Surrogate-model predictions

Crystal & Functional & Remark & Result \\
\hline
LaCuOSe(100) [P4/nmm]/NaBr(110) [Fm-3m] & surrogate r2SCAN+rVV10 & - & interface separation energy 0.5 J m⁻² \\
HfO2(101) [P42/nmc]/InN(0001)A [P63mc] & surrogate r2SCAN+rVV10 & - & interface separation energy 1.88 J m⁻² \\
ScAs(100) [Fm-3m]/ZnAl2Se4(001) [I-4] & surrogate r2SCAN+rVV10 & this method failed a lab check: work of separation & interface separation energy 1.17 J m⁻² \\
AcH2(111) [Fm-3m]/Ti3SiC2(0001) [P63/mmc] & surrogate r2SCAN+rVV10 & - & interface separation energy 2.2 J m⁻² \\
P4/mmm CoPt(001) on Fm-3m LiBr(100) & surrogate r2SCAN+rVV10 & this method failed a lab check: work of separation & interface separation energy 0.83 J m⁻² \\
PdCoO2(01-15) [R-3m]/Cs2TeCl6(100) [Fm-3m] & surrogate r2SCAN+rVV10 & this method failed a lab check: work of separation & interface separation energy 0.4 J m⁻² \\
Fd-3m TiW(111) [bcc (111)] on F-43m AgI(111)A & surrogate r2SCAN+rVV10 & this method failed a lab check: work of separation & interface separation energy 1.94 J m⁻² \\
Mo(100) [Im-3m]/KCuO2(010) [Cmcm] & surrogate r2SCAN+rVV10 & this method failed a lab check: work of separation & interface separation energy 0.31 J m⁻² \\
ZrRu(110) [Pm-3m]/TiSb2(110) [I4/mcm] & surrogate r2SCAN+rVV10 & - & interface separation energy 2.83 J m⁻² \\
TbZn(110) [Pm-3m]/ScRh3(110) [Pm-3m] & surrogate r2SCAN+rVV10 & - & interface separation energy 3.93 J m⁻² \\
Ho(10-10) [P63/mmc]/LaCu2(10-11) [P6/mmm] & surrogate r2SCAN+rVV10 & - & interface separation energy 2.39 J m⁻² \\
Fd-3m YRh2(111) on R-3m PtTe(0001) & surrogate r2SCAN+rVV10 & - & interface separation energy 2.05 J m⁻² \\
Immm Ti3B4(001) on Cmcm KCuO2(110) & surrogate r2SCAN+rVV10 & this method failed a lab check: work of separation & interface separation energy 5.12 J m⁻² \\
Si2CN4(100) [Aea2]/Sr3GeO(010) [Pnma] & surrogate r2SCAN+rVV10 & - & interface separation energy 1.66 J m⁻² \\
P4/mbm Hf3Si2(100) on Fm-3m Na2S(110) & surrogate r2SCAN+rVV10 & this method failed a lab check: work of separation & interface separation energy 1.26 J m⁻² \\
LuPd(100) [Pm-3m]/CdTe(100) [F-43m] & surrogate r2SCAN+rVV10 & this method failed a lab check: work of separation & interface separation energy 1.97 J m⁻² \\
CdSe(11-20) [P63mc]/Cs2SnCl6(100) [Fm-3m] & surrogate r2SCAN+rVV10 & - & interface separation energy 0.2 J m⁻² \\
Au(111)/niobium monoxide-type NbO(110) interface & surrogate r2SCAN+rVV10 & this method has passed no lab check, and failed one on pairs that react & work of interfacial separation per unit area 2.5 J m⁻² \\
Nb5N6(0001) [P63/mcm]/TiAl(001) [P4/mmm] & surrogate r2SCAN+rVV10 & - & interface separation energy 2.09 J m⁻² \\
MoP(0001) [P-6m2]/Ag(111) [Fm-3m] & surrogate r2SCAN+rVV10 & - & interface separation energy 2.96 J m⁻² \\
P63/mmc Mg(10-11) on Cmcm ScSi(001) & surrogate r2SCAN+rVV10 & - & interface separation energy 1.62 J m⁻² \\
RuAl(110) [Pm-3m]/ZrN(100) [Fm-3m] & surrogate r2SCAN+rVV10 & - & interface separation energy 2.85 J m⁻² \\
ZrRu(110) [Pm-3m]/AgAlTe2(103) [I-42d] & surrogate r2SCAN+rVV10 & this method failed a lab check: work of separation & interface separation energy 2.18 J m⁻² \\
GdAlO3(100) [Pnma]/ZnS(110) [F-43m] & surrogate r2SCAN+rVV10 & - & interface separation energy 1.52 J m⁻² \\
Be(0001)/berlinite-type AlPO4(10−12) interface & surrogate r2SCAN+rVV10 & this method failed a lab check: a work of adhesion's change between two substrates & work of interfacial separation per unit area 0.53 J m⁻² \\
PdGa(110) [P213]/Bi12SiO20(110) [I23] & surrogate r2SCAN+rVV10 & this method failed a lab check: work of separation & interface separation energy 1.31 J m⁻² \\
P4/mmm NbRu(111) on Fd-3m Pd13Te3(111) & surrogate r2SCAN+rVV10 & - & interface separation energy 4.71 J m⁻² \\
Ru(0001) [P63/mmc]/KAuO2(001) [Pmmm] & surrogate r2SCAN+rVV10 & this method failed a lab check: work of separation & interface separation energy 0.46 J m⁻² \\
Li(110) [Im-3m]/Bi2Te2Se(0001) [R-3m] & surrogate r2SCAN+rVV10 & this method failed a lab check: work of separation & interface separation energy 1.45 J m⁻² \\
P-3m1 Sc2C(10-10) on Pm-3m ScAl3(111) & surrogate r2SCAN+rVV10 & - & interface separation energy 1.95 J m⁻² \\
Be(10-10) [P63/mmc]/PaAs(100) [Fm-3m] & surrogate r2SCAN+rVV10 & - & interface separation energy 1.99 J m⁻² \\
Cs2TeBr6(111) [Fm-3m]/BaZnO2(10-10) [P3121] & surrogate r2SCAN+rVV10 & - & interface separation energy 0.41 J m⁻² \\